Estimated by a model fitted to DFT

o-HfO2 [Pca21], substitutional Si on the Hf site immediately neighbouring Sc at a site normally held by Hf by surrogate HSE06 -> complex binding energy for total charge -1 0.19 eV